Provenance: each value below was estimated by a machine-learned model emulating the named method, and none was calculated or measured. Some random noise has been added.

The table lists the ML-predicted r2SCAN dopant segregation energy (best interface site relative to the semiconductor interior, negative if the interface is preferred) for the amorphous Al2O3/Si(001) heterointerface hosting the S_Si substitutional defect (remark: an idealized interface; a learned potential made the glass) as -2.5 eV.
The defect binding energy (pair and separate parts all uncharged, positive means bound) obtained with ML-predicted HSE06 for Sc occupying one Si site directly beside an interstitial Hf atom in SiGe (F-43m) is 1.55 eV.
Within the ML-predicted HSE06 approximation, the capture energy (drop in energy on adding one neutral interstitial to the neutral cluster) for a dopant-vacancy complex of composition C4V in Ge after capturing an extra Li atom between lattice sites takes the value 3.03 eV.
The entry for an extra Ti atom between lattice sites attached to a vacancy whose nearest neighbours include four N in germanium records the ML-predicted HSE06 attachment energy (one extra neutral interstitial joining a neutral cluster, positive if bound) as 3.08 eV.
For the nearest-neighbour configuration of a single Cl interstitial and an extra Nb atom between lattice sites in monoclinic ZrO2, we find the ML-predicted HSE06 association energy (energy released on pairing, with all species neutral) to be 3.8 eV.
When a single Re atom replacing Si and substitutional Na side by side in Si is treated with ML-predicted HSE06, the complex binding energy (sum of the two neutral formation energies minus that of the neutral pair) is 2.0 eV.
Property: defect-pair binding energy; system: interstitial F paired with the Br_O substitutional defect at nearest-neighbour distance in Sc2O3 (Ia-3) (remark: all defects neutral); ML-predicted HSE06 value: about 3.7 eV.
The short answer is that the ML-predicted r2SCAN+rVV10 relaxed interfacial work of separation for the NiAl(110)/NiSi2(110) (fluorite structure) stack with 7.8 O atoms per square nanometre between the layers (remark: this method has passed no lab check, and failed one on pairs that react) is about 1.1 J/m2.
The bulk-to-interface transfer energy (dopant energy at the best interface site minus that in the semiconductor) for Ga on a host lattice site sitting between the BaSi6 film and the Si(001) surface (remark: an idealized interface), according to ML-predicted r2SCAN, is about -0.89 eV.
Property: work of separation (relaxed separated slabs minus the joined interface, per unit area, with the impurity on its preferred side); system: the Mo(110)-on-TiO2-ended cubic perovskite-type SrTiO3(001) interface carrying 8.2e14 O atoms per square centimetre (remark: this method failed a lab check: a work of adhesion's change between two substrates); ML-predicted r2SCAN+rVV10 value: 1.27 J/m2.
Applied to a vacancy decorated with two B and one P on adjacent substitutional sites in germanium (remark: all defects neutral), ML-predicted HSE06 gives the cumulative binding energy as 1.29 eV.
